Machine-learning estimates, not calculations

crystal & symmetry & system & functional & remark & result \\
\hline
HfO2 & Pca21 & Sn replacing a Hf atom beside a Sc_Hf substitution & ML-HSE06 & shallow levels aren't counted & E(+1/0) − E_VBM 0.55 eV \\
B4 ZnO & - & In at a Zn site paired with a F interstitial & estimated HSE06 & - & binding energy (positive if they attract) (between neutral defects) 2.65 eV \\
4H-SiC & - & scandium at a silicon site paired with an oxygen atom at an interstitial site & surrogate HSE06 & shallow levels aren't counted & +1/0 ionization level above the VBM 0.54 eV \\
zircon-type ZrSiO4 & - & Be_Zr-Na_Zr complex & ML-HSE06 & shallow levels aren't counted & ε(-4/-5) above the valence band maximum 2.8 eV \\
diamond cubic Si & Fd-3m & Se replacing a Si atom paired with an extra, interstitial F atom & surrogate HSE06 & - & binding energy of the neutral pair 1.52 eV \\
2H-WSe2 & - & Nb at a site normally held by W with an extra Na atom between lattice sites as its nearest neighbour & surrogate HSE06 & - & binding energy of the 0 complex 0.38 eV \\
cubic Y2O3 & - & carbon substituting for yttrium paired with a vacant oxygen site & ML-predicted HSE06 & shallow levels aren't counted & -4/-5 ionization level above the VBM 5.49 eV \\
wurtzite GaN & P63mc & Hf atom occupying a Ga site paired with a F interstitial & ML-predicted HSE06 & - & fixed-charge binding energy (q = +1) 0.58 eV \\
MgO & Fm-3m & Ge at a Mg site next to Sc in place of one Mg atom & estimated HSE06 & shallow levels aren't counted & +3/+1 level below the conduction band minimum 2.75 eV \\
Cu2O & Pn-3m & N migration by the interstitial mechanism, cuprite, charge +1 & estimated r2SCAN & - & migration barrier 1.13 eV \\
α-Al2O3 & - & Re at a site normally held by Al immediately neighbouring Ga on the Al sublattice & ML-estimated HSE06 & - & binding energy of the pair in charge state +3 -0.04 eV \\
SiGe, ordered as zinc blende (the real alloy is random) & - & Mg(i) carrying total charge 0 & estimated HSE06 & - & energy barrier for diffusion (excluding formation) 1.37 eV \\